At the ML-r²SCAN+rVV10 level, LiPb(10-11) [R-3m] with a Co₂B(101) [I4/mcm] overlayer (remark: this method failed a lab check) shows an ideal work of separation (W_sep) of 2.33 J/m^2. At the ML-r²SCAN+rVV10 level, P42/m La2Pd2O5(111) on P-4m2 InGaSb2(100) [zincblende (110)] (remark: this method failed a lab check) shows an ideal work of separation (W_sep) of 1.20 J/m^2. According to ML-r²SCAN+rVV10, MoS₂(0001) [P6₃/mmc] with a KMnF₃(111) [Pm-3m] overlayer (remark: this method failed a lab check) has an ideal work of separation (W_sep) of 0.35 J/m^2. At the ML-r²SCAN+rVV10 level, Er(0001) [P6₃/mmc] with a ZnS(110) [F-43m] overlayer (remark: this method failed a lab check) shows an ideal work of separation (W_sep) of 2.54 J/m^2. According to ML-r²SCAN+rVV10, InGaP₂(100) [P-4m2] [zincblende (110)] with a ZnO(10-10) [P6₃mc] overlayer, fit 2 (remark: this method failed a lab check) has an ideal work of separation (W_sep) of 1.18 J/m^2. At the ML-r²SCAN+rVV10 level, SiO₂(10-11) [P3₂21] with a Ti₅Si₃(10-10) [P6₃/mcm] overlayer, fit 2 (remark: this method failed a lab check) shows an ideal work of separation (W_sep) of 3.19 J/m^2. At the ML-r²SCAN+rVV10 level, FeP₂(001) [Pnnm] with a GaN(11-20) [P6₃mc] overlayer, fit 4 (remark: this method failed a lab check) shows an ideal work of separation (W_sep) of 2.59 J/m^2. At the ML-r²SCAN+rVV10 level, CaSnO₃(010) [Pnma] with a RbDyS₂(10-14) [R-3m] overlayer (remark: this method failed a lab check) shows an ideal work of separation (W_sep) of 1.66 J/m^2. According to ML-r²SCAN+rVV10, Fddd SrN6(113) on I-42d SiO2(101) (remark: this method failed a lab check) has an ideal work of separation (W_sep) of 1.71 J/m^2. According to ML-r²SCAN+rVV10, Ca₂SnO₄(010) [Pbam] with a CsBr(110) [Pm-3m] overlayer (remark: this method failed a lab check) has an ideal work of separation (W_sep) of 0.66 J/m^2. According to ML-r²SCAN+rVV10, BN(0001) [P6₃/mmc] with a Ge₂ON₂(110) [Cmc2₁] overlayer (remark: this method failed a lab check) has an ideal work of separation (W_sep) of 0.32 J/m^2. At the ML-r²SCAN+rVV10 level, I4/m Ti5Te4(100) on P-4m2 AlInAs2(112) [zincblende (110)] (remark: this method failed a lab check) shows an ideal work of separation (W_sep) of 0.35 J/m^2.